Output of a DFT surrogate (not simulated directly):

compound, space group, theory, spectral position of the reflectivity minimum [nm]
Sc4IrZn3 intermetallic, "R-3m, rhombohedral", ML-r2SCAN, 430
YCuRh11, C2/m, ML-r2SCAN, 424